Neural-network predictions (not calculations):

Cu8Ag (space group I4/mmm), (001) surface
functional: ML-r2SCAN
surface energy: 1.50 J/m²

orthorhombic K2 N2 O5 S1 (space group Pnma), (021)-oriented surface
functional: ML-r2SCAN
ionization potential: 5.88 eV

orthorhombic Au3 In3 Sr1 (space group Pmmn)
functional: ML-PBEsol+SOC
resistivity at 300 K: 25.0 μΩ cm

monoclinic LaTaO4(001)/SnSe(100) [Pnma] interface
functional: ML-r²SCAN+rVV10 with HSE06 band edges
valence offset (film less substrate): -3.04 eV

hexagonal Ru1 Sr2 Ta2 Ti2 (space group P6_3/mcm), neutral strontium vacancy (V_Sr), Sr-rich regime
functional: ML-r2SCAN
defect formation energy: 1.50 eV

hexagonal Mn1 S8 Ta4 (space group P6_3/mmc)
functional: ML-HSE06
predicted band gap: 0.00 eV

amorphous Al2O3/crystalline Ru3W interface
functional: ML-r2SCAN
remark: a learned potential made the glass; this method failed a lab check
effective work function: 4.64 eV

ZnSe–Hg0.5625Zn0.125Mg0.3125S0.875Se0.125 heterointerface on a (001) GaAs substrate
functional: ML-HSE06+SOC
remark: this method failed a lab check
electron barrier from the first layer into the second: -1.09 eV

trigonal Ba3 Lu1 O6 Rh1 (space group P-3m1)
functional: ML-r2SCAN
mean linear thermal expansion at 300 K: 11.0 ppm/K

tetragonal ThNBr (thorium nitride bromide) (space group P4/nmm), oxygen-for-nitrogen substitution (O_N)
functional: ML-r²SCAN+rVV10 with HSE06 band edges
remark: further charges may be stable
transition level above valence band (+1/0): 3.65 eV

orthorhombic Zn2SnO4(101) [spinel (111)]/hexagonal BeO(10-10) interface
functional: ML-r²SCAN+rVV10 with HSE06 band edges
valence offset (film less substrate): 1.53 eV

Sc2LaAu3Mg3 (space group Amm2)
functional: ML-r2SCAN
plasma frequency: 3.37 eV